Surrogate-model predictions

Calculations on As on Si's site next to Mn on Si's site in diamond cubic Si (space group Fd-3m) with ML-estimated hybrid DFT (HSE06) yield an association energy (As_Si (q = +1) + Mn_Si (q = 0) -> (As_Si-Mn_Si) (q = +1), energy cost of separating the pair) of 0.41 eV.
Calculations on interstitial Cu next to interstitial Na in alpha-quartz SiO2 (space group P3221) with estimated hybrid DFT (HSE06) (remark: shallow levels aren't counted) yield an E(0/2-) - E_VBM of 7.69 eV.
Calculations on the Zr vacancy adjacent to a Mg substitutional on Zr in monoclinic hafnium zirconate (space group Pc) (ordered alloy structure) with ML-estimated hybrid DFT (HSE06) (remark: shallow levels aren't counted) yield an E(-/2-) - E_VBM of 1.53 eV.
Calculations on I_i migration in gallium monoarsenide (q=+1) with ML-estimated hybrid DFT (HSE06) yield a migration barrier of 1.23 eV.